Surrogate-model predictions

Task: estimate the estimated r2SCAN+rVV10 result for KNdS2(0001) [R-3m] on RbI(110) [Fm-3m].
Answer: work of separation 0.29 J/m2

Q: What does estimated r2SCAN+rVV10 give for Pnma Ir3Si4(100) on Pm-3m CsPbCl3(100) (remark: this method failed a lab check: work of separation)?
A: The work of separation is 0.79 J/m2.

Task: estimate the estimated r2SCAN+rVV10 result for Mo2N(100) (anti-anatase type) with an Y(0001) overlayer (remark: this method has passed no lab check, and failed one on pairs that react).
Answer: work of separation 2.91 J/m2

Task: estimate the estimated r2SCAN+rVV10 result for SiTe2(10-10) [P-3m1] on GaAs(100) [F-43m] (remark: this method failed a lab check: work of separation).
Answer: work of separation 0.7 J/m2

Q: What does estimated r2SCAN+rVV10 give for P4/nmm ZrSiS(001) on Pm-3m SrMg(110)?
A: The work of separation is 1.22 J/m2.

Q: What does estimated r2SCAN+rVV10 give for Al2O3(0001) (corundum structure) with a La(111) overlayer (remark: this method failed a lab check: a work of adhesion's change between two substrates)?
A: The work of separation is 1.9 J/m2.

Q: What does estimated r2SCAN+rVV10 give for V(100) [Im-3m] on Y2BiO2(103) [I4/mmm]?
A: The work of separation is 2.19 J/m2.

Q: What does estimated r2SCAN+rVV10 give for Ru(10-10) [P6_3/mmc] on SrCaSi(001) [Pnma] (remark: this method failed a lab check: work of separation)?
A: The work of separation is 2.88 J/m2.

Task: estimate the estimated r2SCAN+rVV10 result for Ti(10-10) [P6_3/mmc] on HoTe(100) [Fm-3m].
Answer: work of separation 2.19 J/m2

Q: What does estimated r2SCAN+rVV10 give for LiPb(10-11) [R-3m] on CoGe(110) [C2/m]?
A: The work of separation is 1.78 J/m2.

Task: estimate the estimated r2SCAN+rVV10 result for Hf5Al3N(10-10) [P6_3/mcm] on Co2AlSi2(01-11) [P-3m1].
Answer: work of separation 3.18 J/m2

Q: What does estimated r2SCAN+rVV10 give for Fm-3m CoSi2(110) on Cc Cu2SiS3(010) (remark: this method failed a lab check: work of separation)?
A: The work of separation is 1.68 J/m2.